{"formula": "SrVF7", "sg": "P21/m", "xc": "ML-r2SCAN", "estimated energy band gap [eV]": 2.8}
{"formula": "Cu2SnTe2Bi", "sg": "Cc", "xc": "ML-HSE06", "estimated energy band gap [eV]": 0.0}
{"formula": "P-6m2 MoC(10-10) on Pm-3m Cu3Au(111)", "xc": "ML-r2SCAN+rVV10", "remark": "this method failed a lab check", "work of separation [J m-2]": 3.4}
{"formula": "28.7Al2O3-53.3HfO2-13.3ZnO-4.7Ta2O5 glass (mol%)", "xc": "ML-r2SCAN", "remark": "a learned potential made the glass", "DC dielectric constant": 14}
{"formula": "Al4Ti3GeSb4O24", "sg": "I4122", "xc": "ML-r2SCAN, quasi-harmonic to first order", "α_V/3 at 300 K (r2SCAN) [ppm/°C]": 4}
{"formula": "Fm-3m Au(100) on P63mc AlN(10-10)", "xc": "ML-r2SCAN+rVV10 with HSE06 band edges", "remark": "this method failed a lab check", "Schottky barrier Φ_n [eV]": 3.4}
{"formula": "Sc(10-10)–1L-HfS2 interface", "xc": "ML-r2SCAN+rVV10 with HSE06 band edges", "remark": "this method failed a lab check", "Schottky barrier Φ_n [eV]": 0.5}
{"formula": "RbF(100) [Fm-3m]/Au(111) [Fm-3m] junction", "xc": "ML-r2SCAN+rVV10", "remark": "this method failed a lab check", "work of separation [J m-2]": 0.4}
{"formula": "Ga4PdEu2Ge3", "sg": "P-4m2", "xc": "ML-r2SCAN", "Drude plasma energy ħΩ_p [eV]": 3.3}
{"formula": "TaCu4O5", "sg": "I4/m", "xc": "ML-HSE06", "estimated energy band gap [eV]": 0.2}
{"formula": "Sn4SiSe6", "sg": "Cc", "case": "(33-1) surface, from the bulk band edges", "xc": "ML-r2SCAN+rVV10", "ionisation energy [eV]": 5.1}
{"formula": "BaMg2As2O8", "sg": "R-3", "xc": "ML-HSE06", "clamped-ion dielectric permittivity ε(∞)": 2.9}
{"formula": "GaAs0.875Sb0.125/In0.1875Al0.8125P on Zn0.4375Mg0.5625S(110)", "xc": "ML-HSE06 + spin-orbit coupling", "remark": "this method failed a lab check", "electron barrier from GaAs0.875Sb0.125 into In0.1875Al0.8125P [eV]": -0.2}
{"formula": "Sc6As5Se", "sg": "C2/m", "case": "(131) facet", "xc": "ML-r2SCAN+rVV10", "vacuum work function [eV]": 3.8}
{"formula": "Sn4Ca3As2", "sg": "P3m1", "xc": "ML-r2SCAN", "shear modulus [GPa]": 24}
{"formula": "29.9Al2O3-51.9ZnO-18.2ZrO2 glass (mol%)", "xc": "ML-r2SCAN with HSE06's shift", "remark": "a learned potential made the glass; this method failed a lab check", "estimated optical band gap E_g from the Tauc plot [eV]": 4.4}